Estimates, from a fitted model

For each compound: ML-estimated C11 [GPa]; ML-estimated enthalpy of formation [eV/atom]; ML-estimated thermal conductivity [W/mK]; ML-estimated shear modulus [GPa]; ML-estimated thermal expansion coefficient α [ppm/K]
Cr$_{2}$SO$_{6}$ (P4$_{2}$/mnm) | 235 -1.9 8.7 78 7.0
Zn$_{0.74}$Fe$_{0.18}$Mg$_{0.02}$Co$_{0.06}$Al$_{1.99}$O$_{4}$ | 291 -3.0 7.5 102 6.7
YZnO$_{3}$ (P6$_{3}$cm) | 217 -2.8 8.2 60 9.1
Ba$_{3}$Bi$_{2}$Fe$_{2}$As$_{2}$O$_{5}$ (I4/mmm) | 131 -1.8 1.63 35.7 13.6
Cu0.86Au0.14 | 182 -0.04 231 48.7 15.7
Sr$_{3}$CoP$_{2}$O$_{9}$ | 147 -2.9 2.21 43.7 11.8
Ti$_{0.5}$Ce$_{0.5}$B$_{1.97}$ | 448 -0.9 34.6 158 6.8
Cs$_{5}$Ca$_{3}$IrF$_{15}$ | 55 -3.2 1.21 17.6 21.7